Ba(N3)Cl (P21/m) by ML-r2SCAN → E-modulus 48.4 GPa
La14Ti5Se21O9 (R-3c) by ML-r2SCAN → E-modulus 83 GPa
Ba₅Sb₃ (P6₃/mcm) by ML-r2SCAN+rVV10 → E-modulus 41.3 GPa
AlCoMnB (F-43m) by ML-r2SCAN → E-modulus 263 GPa
Sc₃P₂S (P-3m1) by ML-r2SCAN → E-modulus 178 GPa
C₈H₂₂Fe₂F₂Sb₂O₈P₂ (P-1) by ML-r2SCAN+rVV10 → E-modulus 20.6 GPa
MoInScO₆ (Pbcn) by ML-r2SCAN+D4 → E-modulus 192 GPa
Os₄Fe₅Al₃MnTa₄ (Pmma) by ML-PBEsol → E-modulus 371 GPa
Na₂ZrN₆H₁₂ (R-3c) by ML-r2SCAN → E-modulus 25.7 GPa
In2S (P-3m1) by ML-r2SCAN+D4 → E-modulus 38.8 GPa
ZrLi₆Cs₂Te₆ (R-3) by ML-r2SCAN+rVV10 → E-modulus 34.7 GPa
Au₂Ir₂ZrRa₆ (P-3m1) by ML-r2SCAN+rVV10 → E-modulus 20.1 GPa
Ni₃In₂TaSe₅ (Cmc2₁) by ML-r2SCAN → E-modulus 57 GPa
SrAsO₂I (Pc) by ML-r2SCAN+rVV10 → E-modulus 40.9 GPa
Li4Mg3Mn3O12 (P-1) by ML-r2SCAN+U → E-modulus 165 GPa
Sr₂Ba₂O₇ (C2/m) by ML-r2SCAN+rVV10 → E-modulus 89 GPa
ZnTi₅B₃N₂ (Cmcm) by ML-PBEsol → E-modulus 386 GPa
InHfN₂ (Cmmm) by ML-r2SCAN → E-modulus 210 GPa
Ir₇N₂ (P-3m1) by ML-r2SCAN → E-modulus 438 GPa
Tl2OBr4 (I-4m2) by ML-r2SCAN+rVV10 → E-modulus 23.6 GPa
Cu4Sc5Zr10N20 (C2/m) by ML-r2SCAN → E-modulus 225 GPa
Y6Nb3Fe4P4N10 (I4/mmm) by ML-r2SCAN → E-modulus 224 GPa
Zn₂MnSc₈ (C2/m) by ML-r2SCAN → E-modulus 81 GPa
In₃Pd₄Sr₂Ge (P-4m2) by ML-r2SCAN → E-modulus 39.4 GPa
NbCd₃S₅ (P4/mmm) by ML-r2SCAN+rVV10 → E-modulus 50 GPa
Rh₂Ta (Pnma) by ML-r2SCAN → E-modulus 202 GPa
GdAuSb (Imma) by ML-r2SCAN+rVV10 → E-modulus 92 GPa
CdAl2GeAs4 (I-4) by ML-r2SCAN+rVV10 → E-modulus 96 GPa
LaNb₃C (Cm) by ML-r2SCAN → E-modulus 123 GPa
VAcO₄ (P2₁/c) by ML-r2SCAN+U → E-modulus 108 GPa
Sc₂HfSeN (Pmn2₁) by ML-r2SCAN → E-modulus 194 GPa
PdIr₃Fe₂In₂Ca (Pmmm) by ML-r2SCAN → E-modulus 153 GPa